ML-r2SCAN shifted to the HSE06 gap gives monocalcium aluminate (CaAl₂O₄) (#173) a birefringence at 589 nm of 0.0097. ML-r2SCAN+rVV10 predicts that uranium monosilicide (USi) (#221) has a rms Fermi velocity of 3.02 ×10⁵ m/s. ML-r²SCAN gives a neutral missing oxygen atom in Po₄AmO(AlO₃)₃ (#8) (μ_O at the O-rich limit) a unrelaxed formation energy of 4.35 eV. ML-r²SCAN predicts that Sc₄ZnCd₃Co₃Sn (#139) has an absorption of a small sphere in water (700 to 1350 nm) of 5.11 μm²/μm³.